Neural-network predictions for materials that may not exist (not simulated directly).

We ran ML-r2SCAN+rVV10 with HSE06 band edges on the rock-salt NiO(100)/hexagonal InN(11-20) interface and found that its valence offset (film less substrate) is -0.39 eV.
When NiLa3C4 [C2/m] is calculated with ML-DFT (r2SCAN), the phonon-limited resistivity at 300 K is 66 μΩ cm.
We ran ML-hybrid DFT (HSE06) on Fe2BaTe3 [Pmc2_1] and found that its predicted band gap is 1.54 eV.
We ran ML-hybrid DFT (HSE06) on a missing Al atom (v_Al) in Al2AsP [R3m] (remark: further charges may be stable) and found that its transition level above valence band (+1/0) is 0.81 eV.
We ran ML-DFT (r2SCAN) on a (001) slab of Ga2O3 [Pnma] and found that its ionization energy is 7.49 eV.
When Pt5Ga3 on CdTe(001) is calculated with ML-r2SCAN with HSE06 band edges (remark: this method failed a lab check), the electron barrier is 0.42 eV.
We ran ML-DFT (r2SCAN) on a (010) slab of CoAsTe [P2_1/c] and found that its work function is 4.84 eV.
We ran ML-r2SCAN with HSE06 band edges on Te on Ni's site in Ni2Sn3Te3O12 [P3] (in the growth that favours it most) (remark: further charges may be stable) and found that its formation energy with Fermi level in mid gap is 1.86 eV.
When the junction between β-Al1.25In0.25Ga0.5O3 and β-Al1.25In0.5Ga0.25O3, strained to β-Al0.25Ga1.75O3 (001) is calculated with an ML model of a dielectric-dependent hybrid + spin-orbit coupling (remark: this method failed a lab check), the electron barrier from the first layer into the second is -0.24 eV.
When glassy 92.5ZrO2–7.5La2O3 (mol%) is calculated with ML-DFT (r2SCAN) (remark: a learned potential made the glass), the static dielectric constant is 24.3.
When N vacancy (v_N) diffusion in ZrN [P-6m2] (path: the easiest) is calculated with ML-r2SCAN on a learned potential's paths, the migration barrier is 3.42 eV.
We ran ML-r2SCAN+rVV10 on glassy 34.5Sc2O3–33.6La2O3–31.9SrO (mol%) (remark: a learned potential made the glass) and found that its formation energy is -3.63 eV/atom.
When the (310) surface of Cs4As2O5 [Cm] (from the bulk band edges) is calculated with ML-DFT (r2SCAN), the ionization energy is 3.49 eV.
We ran ML-DFT (r2SCAN) on NbCr on an a-HfO2 substrate (remark: a learned potential made the glass; this method failed a lab check) and found that its effective work function is 3.74 eV.
When a (311) slab of Ni6Ti2B [Fm-3m] is calculated with ML-DFT (r2SCAN), the surface energy is 2.15 J/m2.
We ran ML-DFT (r2SCAN) on amorphous Y53S47 oxynitride with 15% N (remark: a learned potential made the glass) and found that its formation energy is -2.80 eV/atom.
When In8CrTa3Zr12C8 [P-4] is calculated with ML-DFT (r2SCAN), the energy of formation is -0.65 eV/atom.
We ran ML-r2SCAN and r2SCAN+rVV10 on C18H10N4 [C2/c] and found that its static permittivity is 4.06.
When InAlP2(001) contacted by Sc5Si3 is calculated with ML-r2SCAN with HSE06 band edges (remark: this method failed a lab check), the electron barrier is 0.88 eV.
We ran ML-DFT (r2SCAN) on HgNb2Hf2Si [F222] and found that its predicted band gap is 0.00 eV.
We ran ML-r2SCAN+rVV10 on Bi4CaTe7 [P-3m1] and found that its hole mass is 0.45 m_e.
We ran ML-DFT (r2SCAN) on Sn3In12Mg [P4/mmm] and found that its plasma frequency is 7.62 eV.
We ran ML-r2SCAN+rVV10 with HSE06 band edges on monolayer WSi2N4 on NbSe2 (remark: this method failed a lab check) and found that its electron barrier is 2.36 eV.
We ran ML-r2SCAN+rVV10 on a stack of two SrB2N2H10 monolayers (remark: this method failed a lab check) and found that its work of separation is 0.285 J/m².